Estimates for ideal, clean interfaces

ScNi2(111)/SrCaSi(001)
functional: estimated r²SCAN+rVV10
remark: this method failed a lab check: work of separation
interfacial work of separation: 2.5 J m-2